Learned estimates of DFT results for materials that may not exist (not calculations):

When a substitutional strontium impurity at the phosphorus site in NdP₅O₁₄ (space group P2₁/c) is calculated with ML-HSE06 (remark: further charges may be stable; 4f levels left out), the transition level above valence band (+1/0) is 1.63 eV.
We ran ML-HSE06 on interstitial H in Sn3N4 (space group Fd-3m) (remark: further charges may be stable) and found that its transition level above valence band (+1/0) is 1.61 eV.
We ran ML-DD-RSH-CAM on Cl on O's site in Ca4P6O19 (space group P-1) (remark: further charges may be stable) and found that its transition level above valence band (+1/0) is 6.33 eV.
When a copper interstitial in Nb₃SBr₇ (space group P3m1) is calculated with ML-DD-RSH-CAM (remark: further charges may be stable), the transition level above valence band (+1/0) is 1.56 eV.
When a gallium self-interstitial in gallium phosphide GaP (space group F4̄3m) is calculated with ML-DD-RSH-CAM (remark: further charges may be stable), the transition level above valence band (+1/0) is 2.32 eV.
We ran ML-HSE06 on Sr on Cu's site in GdCuSb2 (space group P21/c) (remark: further charges may be stable) and found that its transition level above valence band (+1/0) is 0.56 eV.
When Se on Ni's site in Ni2GeSe4 (space group P21) is calculated with ML-HSE06 (remark: further charges may be stable), the transition level above valence band (+1/0) is 0.41 eV.
When a vacancy on the arsenic sublattice in potassium sodium aluminum arsenide KNa₅AlAs₃ (space group P1̄) is calculated with ML-DD-RSH-CAM (remark: further charges may be stable), the transition level above valence band (+1/0) is 1.60 eV.
We ran ML-r²SCAN with HSE06 band edges on a fluorine self-interstitial in tin fluoride SnF₄ (space group Fdd2) (remark: further charges may be stable) and found that its transition level above valence band (+1/0) is 1.69 eV.
We ran ML-r²SCAN with HSE06 band edges on a vacancy on the oxygen sublattice in barium scandium oxide Ba₃Sc₂O₆ (space group P1̄) (remark: further charges may be stable) and found that its transition level above valence band (+1/0) is 3.69 eV.
When a substitutional indium impurity at the cadmium site in Cd₄TeOS₂ (space group I4̄2m) is calculated with ML-HSE06 (remark: further charges may be stable), the transition level above valence band (+1/0) is 1.13 eV.
When a silver self-interstitial in strontium silver arsenide SrAgAs (space group P6₃/mmc) is calculated with ML-DD-RSH-CAM (remark: further charges may be stable), the transition level above valence band (+1/0) is 0.42 eV.